Surrogate-model predictions

Formula, Theory, Remark, Interface separation energy [J m-2]
Pm-3m AuZn(111) deposited on Fm-3m Cu(110), ML-predicted r²SCAN+rVV10, -, 2.87
P63/mmc NiSb(10-10) on P21/m HfSe3(10-1), ML-predicted r²SCAN+rVV10, this method failed a lab check: work of separation, 0.55
P4/mmm FePd(001) deposited on Pm-3m LaPb3(110), ML-predicted r²SCAN+rVV10, -, 2.16
Pm-3m MgAu(100) deposited on F-43m GaN(110), ML-predicted r²SCAN+rVV10, this method failed a lab check: work of separation, 1.71